Machine-learning estimates, not calculations

Ni$_{3}$Sn$_{4}$ (001) on a CrB (111) substrate by surrogate r²SCAN+rVV10 => work of separation 2.8 J/m²
Pm-3m PrB6(111) on Fm-3m Co2MnGa(110) by surrogate r²SCAN+rVV10 => work of separation 2.7 J/m²
Mo$_{5}$Ge$_{3}$ (100) on a SrO (100) substrate by surrogate r²SCAN+rVV10 (remark: this method failed a lab check: work of separation) => work of separation 1.7 J/m²
Pb (110) on a Nb$_{5}$Se$_{4}$ (110) substrate by surrogate r²SCAN+rVV10 => work of separation 0.8 J/m²
TmNiSb (100) on a RbO (001) substrate by surrogate r²SCAN+rVV10 => work of separation 0.5 J/m²
Ca (001)/CoSi (110) (FeSi structure) by surrogate r²SCAN+rVV10 (remark: this method has passed no lab check, and failed one on pairs that react) => work of separation 2.3 J/m²
Fd-3m PrMg2(111) on P213 CoSi(100) by surrogate r²SCAN+rVV10 => work of separation 2.9 J/m²
Co$_{2}$MnSi (110) on a Bi (01$\bar{1}$2) substrate by surrogate r²SCAN+rVV10 => work of separation 1.7 J/m²
Ta$_{5}$Si$_{3}$ (110) on a Ni$_{3}$Si (110) substrate by surrogate r²SCAN+rVV10 => work of separation 5.5 J/m²
SrF$_{2}$ (111) on a Sr$_{4}$As$_{2}$O (001) substrate by surrogate r²SCAN+rVV10 => work of separation 0.4 J/m²
ThS$_{2}$ (001) on a RuGa$_{2}$ (010) substrate by surrogate r²SCAN+rVV10 => work of separation 1.3 J/m²
Ca(001) on SnO2(110) (rutile structure) by surrogate r²SCAN+rVV10 (remark: this method failed a lab check: a work of adhesion's change between two substrates) => work of separation 3.1 J/m²